# Values estimated by a neural network for materials that may not exist

With ML-r²SCAN, we obtain for rhombohedral Mg11 Ni1 Sn8 [R-3m] an estimated bandgap energy of 0.00 eV.

Calculations on rhombohedral Ag1 K3 S2 [R-3m] with ML-r²SCAN+rVV10 yield an estimated bandgap energy of 2.61 eV.

Calculations on orthorhombic Co2 Pt1 Sc6 [Immm] with ML-r²SCAN yield an estimated bandgap energy of 0.00 eV.

With ML-r²SCAN+rVV10, we obtain for orthorhombic Ga1 Gd3 O6 [Cmc2_1] an estimated bandgap energy of 4.20 eV.